Rough figures, taken from calculations and perturbed at random.

Applied to a hydrogen–nitrogen defect pair (H$_\text{i}$–N$_\text{O}$) in monoclinic zirconia (P2$_{1}$/c), approximate PBE0 gives the binding energy (positive if they attract) (N_O(-1) + H_i(-1) → N_O–H_i(-2)) as -0.18 eV.
The binding energy (positive if they attract) (Se_P(+1) + Se_P(+1) → Se_P–Se_P(+2)) that approximate HSE06 assigns to a selenium–selenium defect pair (Se$_\text{P}$–Se$_\text{P}$) in zinc-blende indium phosphide (F$\bar{4}$3m) is -0.10 eV.
Checked the approximate HSE06 binding energy (positive if they attract) (Ca_Y(-1) + N_O(+2) → Ca_Y–N_O(+1)) for Ca on Y's site next to N on O's site in cubic Y2O3 (Ia-3) and got about 1.03 eV.
Approximate PBE0 binding energy (positive if they attract) (v_O(+2) + v_O(+2) → v_O–v_O(+4)) for an oxygen divacancy (V$_\text{O}$–V$_\text{O}$) in θ-alumina (remark: v_O–v_O(+4) has rearranged away from the named sites; v_O–v_O(+4) may not be converged): -0.98 eV.
Applied to In on Hf's site next to Nb on Hf's site in monoclinic HfO2 (P21/c), approximate r2SCAN gives the binding energy (positive if they attract) (In_Hf(-1) + Nb_Hf(-1) → In_Hf–Nb_Hf(-2)) as about 0.1 eV.
Applied to Ge on Si's site next to Mg on Si's site in 4H-SiC (P63mc), approximate HSE06 gives the binding energy (positive if they attract) (Ge_Si(0) + Mg_Si(+1) → Ge_Si–Mg_Si(+1)) as about -0.09 eV.
For Al on Si's site next to N on O's site in ZrSiO4 (I41/amd), the binding energy (positive if they attract) (Fermi level at mid-gap) at the approximate HSE06 level of theory is about -0.88 eV.
Checked the approximate HSE06 binding energy (positive if they attract) (Fe_Ga(0) + Zn_Ga(-1) → Fe_Ga–Zn_Ga(-1)) for a zinc–iron defect pair (Zn$_\text{Ga}$–Fe$_\text{Ga}$) in wurtzite gallium nitride (P6$_{3}$mc) and got about 0.14 eV.
For Ti on Al's site next to interstitial H in wurtzite AlN (P63mc), the approximate PBE0 binding energy (positive if they attract) (Ti_Al(+1) + H_i(+1) → Ti_Al–H_i(+2)) is about -0.4 eV.
